These calculated values have been blurred a little, so none is exact

[approximate hybrid DFT (HSE06)] diamond cubic Si [Fd-3m], Sn on Si's site next to interstitial F: E_bind for neutral defects (positive means attraction) = -0.22 eV
[approximate hybrid DFT (HSE06)] AlN (aluminum nitride), complex of a Zr-for-Al substitution and an Al vacancy defect (remark: v_Al can rearrange into a lower defect): E_bind for (Zr_{Al}–Vac_{Al}) (q = -2) formed from Zr_{Al} (q = +1) + Vac_{Al} (q = -3) (positive means attraction) = 2.34 eV
[approximate hybrid DFT (HSE06)] monoclinic HfO2 [P21/c], N on O's site next to Si on Hf's site (remark: the host may rearrange around N_O(+3)): E_bind for (N_{O}–Si_{Hf}) (q = +3) formed from N_{O} (q = +3) + Si_{Hf} (q = 0) (positive means attraction) = 2.19 eV
[approximate hybrid DFT (HSE06)] β-gallium(III) oxide, complex of an Al-for-Ga substitution and a Li-for-Ga substitution: E_bind for Fermi level at the host's own trapped hole's level (positive means attraction) = 0.48 eV
[approximate hybrid DFT (HSE06)] 4H-silicon carbide [P6_3mc], complex of antisite C on the Si sublattice and antisite C on the Si sublattice: E_bind for neutral defects (positive means attraction) = -0.65 eV
[approximate hybrid DFT (HSE06)] alpha-aluminum oxide [R-3c], complex of H at an interstitial site and H at an interstitial site: E_bind for (H_{i}–H_{i}) (q = +2) formed from H_{i} (q = +1) + H_{i} (q = +1) (positive means attraction) = 0.32 eV
[approximate hybrid DFT (HSE06)] InGaZnO4 (IGZO) [P2/m], complex of a N-for-O substitution and an In vacancy defect, an ordered alloy (remark: the host may rearrange around v_In(0)): E_bind for (N_{O}–Vac_{In}) (q = +1) formed from N_{O} (q = +1) + Vac_{In} (q = 0) (positive means attraction) = 5.15 eV